Estimated by a model fitted to DFT

Crystal  Theory  Remark  Work of separation [J/m²]
HfB₂ (0001) [P6/mmm] on top of KYS₂ (10-14) [R-3m]  surrogate r²SCAN+rVV10  this method failed a lab check: work of separation  1.46
TiB (001) [Pnma] on top of Ba₂ZrS₄ (001) [I4/mmm]  surrogate r²SCAN+rVV10  this method failed a lab check: work of separation  1.65
P63/mmc Sr(0001) on P42/mnm GeO2(100)  surrogate r²SCAN+rVV10  this method failed a lab check: work of separation  2.07
YGa₂ (10-11) [P6/mmm] on top of BaTiO₃ (11-20) [R3m]  surrogate r²SCAN+rVV10  this method failed a lab check: work of separation  1.64
In (101) [I4/mmm] on top of SrPd₅ (11-21) [P6/mmm]  surrogate r²SCAN+rVV10  -  2.72
Im-3m Nb(100) on Fm-3m CeO2(111)  surrogate r²SCAN+rVV10  this method failed a lab check: work of separation  3.09
BaAgSb (0001) [P6₃/mmc] on top of SiO₂ (10-10) [P3₂21]  surrogate r²SCAN+rVV10  -  1.24
P4/mmm K2PdCl4(100) on Fm-3m Na2S(111)  surrogate r²SCAN+rVV10  -  0.46
Sr₃SiO (100) [Pnma] on top of Sr₂SnS₄ (010) [Ama2]  surrogate r²SCAN+rVV10  -  1.36
Cr₃C₂ (001) [Pnma] on top of Ta₃S₂ (010) [Aem2]  surrogate r²SCAN+rVV10  -  1.75
Cr₂AlC (0001) [P6₃/mmc] on top of Li (111) [Im-3m]  surrogate r²SCAN+rVV10  -  2.36
CoAl (110)–TiSi-terminated Ti₅Si₃ (0001) (Mn5Si3 structure) interface  surrogate r²SCAN+rVV10  this method has passed no lab check, and failed one on pairs that react  3.44